Estimates, from a fitted model

# ML-estimated melting temperature T_m [K]
KBaCdF7, 816
SrRhF5, 1048
Al₃HoBr₁₂, 500
SnY₂In₆Se₁₄, 1232
Sn₉Ru₈Lu₂₆, 1617
K2Cu2PdI4Cl6, 569
HoS₀.₉₉O₀.₀₀₄₂Se₀.₀₀₁₈, 2549
Cd₂As₃Cl, 924
SrGeP₂, 1369
Al3Ga, 681
PtRb₂I₄, 764
Ge2TlI5, 559
Pr2Zn, 992
Cd₂Ca, 972
BiFeTi₆Ce₃O₂₁, 1704
Nd3Pd5.94B0.06Sb5, 1531
Be₁₃Y, 1881
RbP₂, 892
Sc₂MnO₄, 2278
TbNa₂Cl₅, 834
SeSb₂, 855
Cr₃Eu₂Mg₃O₁₅, 1424
OsAu9, 1238
Gd5N3, 2106
Ce₃Sr₃Ba₆P₉N₂₅, 1781
RhBr₃, 730
MgEuSiTe₄, 1132
Al₂SnO₅, 2096
K3CeNi2TeH8, 883
TbLaO₃, 2519
KTlS₂O₈, 848
OCl, 157